# Approximate values from a learned model for known or invented materials

We ran ML-r2SCAN+rVV10 with HSE06 band edges on Pt(111) on a LiNbO3(11−20) substrate and found that its n-SBH is 1.52 eV. When amorphous NbInAs (atomic ratio Nb:In:As = 60:23:17) is calculated with ML-r²SCAN (remark: a learned potential made the glass), the low-frequency dielectric constant is 19.0. When the (10-11) surface of MgHf8O2 [No. 164] is calculated with ML-r²SCAN, the surface energy σ is 1.91 J/m2. We ran ML-r2SCAN with HSE06's shift on amorphous Zr–Mg–Hf–Si–O (16.5 at.% Zr, 7.5 at.% Mg, 6.1 at.% Hf, 5.7 at.% Si and 64.2 at.% O) (remark: a learned potential made the glass; this method failed a lab check) and found that its estimated Eg (Tauc) is 5.40 eV. We ran ML-r²SCAN on a dilute Ru solute in Cu [Fm-3m] and found that its solution energy referenced to the solute's elemental chemical potential is 1.06 eV. We ran ML-HSE06 on OsAs4 [No. 14] and found that its estimated energy gap is 0.71 eV. We ran ML-r2SCAN+rVV10 on the (01-11) surface of CsTaWN4 [P-3] (from the bulk band edges) and found that its ionisation energy is 5.40 eV. We ran ML-r²SCAN on LiNbO3 (lithium metaniobate) [No. 161] and found that its hole effective mass is 3.17 m_e. We ran an ML model of a dielectric-dependent hybrid + SOC on the β-(In0.125Ga0.875)2O3/β-Al1.25In0.25Ga0.5O3 heterojunction, pseudomorphic on β-Ga2O3(−201) (remark: this method failed a lab check) and found that its valence band offset (first layer relative to the second layer) is 0.28 eV. We ran ML-r²SCAN on Mg4Pt5Zn [P4/mmm] and found that its G-modulus is 67 GPa. We ran ML-r²SCAN on the (001) surface of Sc2BrO(BO3) [P21/c] (from the bulk band edges) and found that its ionisation energy is 7.58 eV. When Ba5Mn5O13 [No. 83] is calculated with ML-r2SCAN+U and PBEsol+U, the high-frequency relative permittivity is 7.04. We ran ML-r2SCAN+rVV10 on amorphous GaSiSe (atomic ratio Ga:Si:Se = 18:55:27) (remark: a learned potential made the glass) and found that its material density is 3.77 g/cm^3. When trigonal CaCd2As2(0001) deposited on hexagonal GaS(0001) is calculated with ML-r2SCAN+rVV10 with HSE06 band edges, the valence band offset (film relative to the substrate) is 2.10 eV. When CoIr3B2 [P6/mmm] is calculated with ML-PBEsol, the bulk modulus K is 314 GPa. When the InP/AlAsSb (Sb content 75%) heterojunction, pseudomorphic on GaSb(001) is calculated with ML-HSE06 + SOC (remark: this method failed a lab check), the valence band offset (first layer relative to the second layer) is -0.35 eV. We ran ML-r²SCAN on NiRh5 [No. 65] and found that its formation energy is 0.04 eV atom⁻¹. We ran ML-HSE06 + SOC on the InGaN (In content 12.5%)/AlGaN (Al content 68.75%) heterojunction, pseudomorphic on GaN(0001) (remark: this method failed a lab check) and found that its conduction band offset (second layer relative to the first layer) is 1.19 eV. When rock-salt LiF(100) deposited on spinel ZnCr2O4(100) is calculated with ML-r2SCAN+rVV10 with HSE06 band edges, the valence band offset (film relative to the substrate) is -2.27 eV. When the (111) surface of Ba2O(MoO4) [No. 140] is calculated with ML-r²SCAN, the ionisation energy is 4.84 eV. We ran ML-HSE06 on Sr4Mg3V2Zn12S24 [No. 2] and found that its estimated energy gap is 1.75 eV. We ran ML-r2SCAN+rVV10 on amorphous Y–Lu–O (24.4 at.% Y, 15.6 at.% Lu and 60 at.% O) (remark: a learned potential made the glass) and found that its elastic modulus is 112 GPa. When Gd2Si3Te9 [No. 6] is calculated with ML-r²SCAN, the directionally averaged lattice thermal conductivity κl at 300 K for a monoisotopic composition (Peierls–Boltzmann equation, r2SCAN) is 0.74 W m⁻¹ K⁻¹. When Cu3Au(111) on a Hf-terminated SrHfO3(010) substrate is calculated with ML-r2SCAN+rVV10 (remark: this method failed a lab check), the work of interfacial separation per unit area is 1.14 J/m2.